Yb on GaN(0001) | ML-r²SCAN with HSE06 band edges (remark: this method failed a lab check) | p-type SBH 2.40 eV
6H-SiC (0001) contacted by TiSi | ML-r²SCAN with HSE06 band edges (remark: this method failed a lab check) | p-type SBH 2.01 eV
In2AsP (001) contacted by ScRh | ML-r²SCAN with HSE06 band edges (remark: this method failed a lab check) | p-type SBH 0.96 eV
AlGaSb2 (001) contacted by NbNi3 | ML-r²SCAN with HSE06 band edges (remark: this method failed a lab check) | p-type SBH 0.30 eV
InAlP2 (110) contacted by LaB6 | ML-r²SCAN with HSE06 band edges (remark: this method failed a lab check) | p-type SBH 1.28 eV
TiS on In2AsP(001) | ML-r²SCAN with HSE06 band edges (remark: this method failed a lab check) | p-type SBH 0.78 eV
AlGaN2 (0001) contacted by Fe2CuGe2 | ML-r²SCAN with HSE06 band edges (remark: this method failed a lab check) | p-type SBH 2.53 eV
In2AsP (001) contacted by MgPd | ML-r²SCAN with HSE06 band edges (remark: this method failed a lab check) | p-type SBH 0.83 eV